{"compound": "BiMn2InO6", "space_group": "R3", "method": "ML-r²SCAN+U", "hole effective mass [mₑ]": 0.97}
{"compound": "SbAsO₂F₆", "space_group": "P1̄", "method": "ML-r²SCAN+rVV10", "hole effective mass [mₑ]": 17.7}